compound, space group, system, functional, remark, result
BaSrCl₂F₂, P3̄1m, (0001) surface plane, ML-r2SCAN+rVV10, -, surface energy per unit area 0.26 J/m²
Rh(110) contact to 1L-GaSe, -, -, ML-r2SCAN+rVV10, -, unrelaxed work of adhesion 1.29 J/m²
a-Ge₀.₂₅Sb₀.₄₃Te₀.₂₃S₀.₀₉, -, -, ML-r2SCAN with HSE06's shift, a learned potential made the glass; this method failed a lab check, estimated optical band gap Eg from the Tauc plot 0.29 eV
bilayer TaSe2 (group 160), -, -, ML-r2SCAN+rVV10, this method failed a lab check, W_sep 0.359 J/m²
Ca₃Pd₂, R3̄, -, ML-r2SCAN, -, ρ(300 K) 19.0 μΩ·cm
Ca₃Mg₆Si₅, P4mm, (0 0 1) surface plane, ML-r2SCAN, -, surface energy per unit area 0.82 J/m²
Y3ScO6, Cmc21, S on Y's site, ML-HSE06, further charges may be stable, acceptor level (0/1-) above Ev 2.44 eV
a-Ta₀.₈Ge₀.₂O₂.₀₆N₀.₂₃ on 4H-SiC, -, -, ML-r2SCAN with hybrid band edges, a learned potential made the glass; this method failed a lab check, conduction band discontinuity (insulator relative to the semiconductor) 0.28 eV
MoSi, Cmcm, (1 1 1) surface plane, an ML model of the study of adsorption in HSE06 (starting from r2SCAN's structures), -, E_ads of CO (HSE06) -1.60 eV
potassium ferrite, Cc, (1 3 0) surface plane, ML-r2SCAN, -, surface energy per unit area 0.72 J/m²
Sc₅B₄N₃, P3m1, (112̄0) surface plane, ML-r2SCAN, -, WF 3.28 eV
barium orthostannate, I4/mmm, -, ML-r2SCAN, -, effective mass of electrons 0.41 mₑ
"In₀.₀₆₂₅Al₀.₆₈₇₅Ga₀.₂₅Sb/InAlSb (In fraction 0.1875) heterojunction, strained to In₀.₇₅Al₀.₂₅As (001)", -, -, ML-HSE06 + spin-orbit coupling, this method failed a lab check, valence-band edge of the first layer above that of the second layer 0.03 eV
ThScPt₅Rh₅, F4̄3m, -, ML-r2SCAN, -, estimated E_gap 0.00 eV
"a-Al₂O₃ covered by largely disordered BaSc, interfacial oxygen 4.5 nm⁻²", -, -, ML-r2SCAN, a learned potential made the glass; this method failed a lab check, effective work function (EWF) 2.99 eV
PtCoO₂(0001) [R3̄m]/AlP(110) [F4̄3m] interface, -, -, ML-r2SCAN+rVV10 with HSE06 band edges, this method failed a lab check, electron injection barrier 0.80 eV
Ba₃W₂O₉, R3̄c, Cl_O defect, ML-r2SCAN with HSE06 band edges, further charges may be stable, donor level (1+/0) above Ev 3.67 eV
a-Sn₀.₈₃In₀.₀₉Ga₀.₀₆Zn₀.₀₂O₁.₉₁, -, -, ML-r2SCAN+rVV10, a learned potential made the glass, ΔEf -1.75 eV/atom
Tl2HgSiTe4, I-42m, (103) surface, ML-RPBE, -, N adsorption energy (RPBE) 1.32 eV
Ba₂SnTe₃, P3̄m1, -, ML-r2SCAN+rVV10, without LO-TO splitting, highest phonon wavenumber at q = 0 (without LO–TO splitting) 130 cm-1
lanthanum fluorosulfide, Pnma, -, ML-GW (G0W0 from r2SCAN), -, estimated E_gap 4.14 eV
copper containing dissolved manganese at 850 kelvin, -, -, ML-r2SCAN, -, grain boundary segregation free energy -0.23 eV
In0.3125Al0.5Ga0.1875As/GaAs on InP(001), -, -, ML-HSE06 + spin-orbit coupling, this method failed a lab check, valence-band edge of the first layer above that of the second layer -0.39 eV
Tm₃Ga₄Ag₃Ge₃Te₁₅, Cmmm, -, ML-HSE06+D3, -, enthalpy of formation -0.56 eV/atom
MnCr3O9, R3m, -, ML-r2SCAN+U, -, effective mass of electrons 9.9 mₑ
Ca₂Pd₂Zn, C2/c, -, "ML-r2SCAN, quasi-harmonic to first order", -, r²SCAN orientation-averaged coefficient of linear thermal expansion at 300 K 15.1 10⁻⁶/K
DyNaO₂, R3̄m, -, ML-r2SCAN, -, direction-averaged phonon thermal conductivity of the isotopically pure crystal at 300 K from the Boltzmann transport equation with r2SCAN 8.3 W/mK
amorphous Mo₀.₅₇Ta₀.₂₄Ni₀.₁₉ alloy, -, -, ML-r2SCAN, a learned potential made the glass, mass density 11.75 g/cm^3
CsNaHg2I6, R-3, -, ML-r2SCAN+rVV10, -, enthalpy of formation -0.83 eV/atom
BaSnOTe, Pnma, -, ML-r2SCAN and r2SCAN+rVV10, -, electronic part of the relative permittivity (εel) 8.8
manganese, P6₃/mmc, dilute Bi dopant, ML-r2SCAN, -, heat of solution ΔH_sol from the pure element 0.93 eV
strontium aluminate, P2₁/c, Hf_Al defect, ML-HSE06, further charges may be stable, donor level (1+/0) above Ev 5.76 eV